According to ML-r²SCAN+rVV10 with HSE06 band edges, cubic PdCu3(110) on top of rhombohedral GeSb2Te4(0001) (remark: this method failed a lab check) has a Schottky barrier height for electrons of 0.01 eV.
According to ML-r²SCAN+rVV10 with HSE06 band edges, Pm-3m YPd3(110) on F-43m ScNiSb(110) (remark: this method failed a lab check) has a Schottky barrier height for electrons of 0.38 eV.
According to ML-r²SCAN+rVV10 with HSE06 band edges, Fd-3m PrPt2(100) on Pnma SrTa2O6(100) (remark: this method failed a lab check; 4f levels left out) has a Schottky barrier height for electrons of 0.33 eV.
At the ML-r²SCAN+rVV10 with HSE06 band edges level, orthorhombic HfTe5(010) on top of trigonal CaMg2As2(0001) (remark: this method failed a lab check) shows a Schottky barrier height for electrons of 1.87 eV.
At the ML-r²SCAN+rVV10 with HSE06 band edges level, CsCl-type ThTe(110) on top of Ruddlesden-Popper Ba2ZrS4(001) (remark: this method failed a lab check) shows a Schottky barrier height for electrons of -0.90 eV.
According to ML-r²SCAN+rVV10 with HSE06 band edges, P4/mmm BaNb7O9(001) on P21/c Sb2Se3(010) (remark: this method failed a lab check) has a Schottky barrier height for electrons of 0.33 eV.
According to ML-r²SCAN+rVV10 with HSE06 band edges, cubic BaNbO3(110) on top of orthorhombic SrSnO3(010) (remark: this method failed a lab check) has a Schottky barrier height for electrons of -0.24 eV.
At the ML-r²SCAN+rVV10 with HSE06 band edges level, P63/mmc NiSb(10-11) on I-42d AgInS2(101) (remark: this method failed a lab check) shows a Schottky barrier height for electrons of 0.32 eV.
At the ML-r²SCAN+rVV10 with HSE06 band edges level, R-3m PdCoO2(0001) on P21/m HfSe3(10-1), fit 2 (remark: this method failed a lab check) shows a Schottky barrier height for electrons of 0.60 eV.
According to ML-r²SCAN+rVV10 with HSE06 band edges, cubic LaPt2(110) on top of tetragonal Cu2CdSnS4(103) (remark: this method failed a lab check) has a Schottky barrier height for electrons of 0.22 eV.
According to ML-r²SCAN+rVV10 with HSE06 band edges, rock-salt TbAs(100) on top of cubic PbTe(100) (remark: this method failed a lab check; 4f levels left out) has a Schottky barrier height for electrons of -0.09 eV.
According to ML-r²SCAN+rVV10 with HSE06 band edges, cubic NiAl(110) on top of cubic ScN(100) (remark: this method failed a lab check) has a Schottky barrier height for electrons of -0.02 eV.
According to ML-r²SCAN+rVV10 with HSE06 band edges, face-centered cubic Ag(100) on top of cubic GaP(110) (remark: this method failed a lab check) has a Schottky barrier height for electrons of 1.36 eV.
According to ML-r²SCAN+rVV10 with HSE06 band edges, tetragonal TiAl(101) on top of rhombohedral KPrO2(10-14) (remark: this method failed a lab check; 4f levels left out) has a Schottky barrier height for electrons of 1.17 eV.
At the ML-r²SCAN+rVV10 with HSE06 band edges level, MoSi2-type TaNi2(001) on top of cubic CsBr(110) (remark: this method failed a lab check) shows a Schottky barrier height for electrons of 2.14 eV.
According to ML-r²SCAN+rVV10 with HSE06 band edges, pyrochlore Bi2Ir2O7(100) on top of orthorhombic LaYO3(100) (remark: this method failed a lab check) has a Schottky barrier height for electrons of 3.88 eV.
At the ML-r²SCAN+rVV10 with HSE06 band edges level, fcc Cu(110) on top of hexagonal LiO(0001) (remark: this method failed a lab check) shows a Schottky barrier height for electrons of 3.19 eV.
According to ML-r²SCAN+rVV10 with HSE06 band edges, hexagonal Nb5N6(10-10) on top of trigonal HfSe2(0001) (remark: this method failed a lab check) has a Schottky barrier height for electrons of 0.12 eV.
At the ML-r²SCAN+rVV10 with HSE06 band edges level, B2 VTc(100) on top of orthorhombic GeSe(100) (remark: this method failed a lab check) shows a Schottky barrier height for electrons of 0.31 eV.
According to ML-r²SCAN+rVV10 with HSE06 band edges, Pm-3n Nb3Ge(110) on Fd-3m MgAl2O4(110) (remark: this method failed a lab check) has a Schottky barrier height for electrons of 2.80 eV.
At the ML-r²SCAN+rVV10 with HSE06 band edges level, orthorhombic PdSi(101) on top of cubic La2Hf2O7(110) (remark: this method failed a lab check) shows a Schottky barrier height for electrons of 2.48 eV.
According to ML-r²SCAN+rVV10 with HSE06 band edges, body-centered tetragonal In(110) on top of rhombohedral RbNdS2(10-14) (remark: this method failed a lab check; 4f levels left out) has a Schottky barrier height for electrons of 0.81 eV.
According to ML-r²SCAN+rVV10 with HSE06 band edges, hexagonal YCu5(10-10) on top of TiO2(100) [P42/mnm] (remark: this method failed a lab check) has a Schottky barrier height for electrons of 0.43 eV.
According to ML-r²SCAN+rVV10 with HSE06 band edges, rhombohedral Zr3O(0001) on top of rocksaline MgMoN2(0001) (remark: this method failed a lab check) has a Schottky barrier height for electrons of 1.40 eV.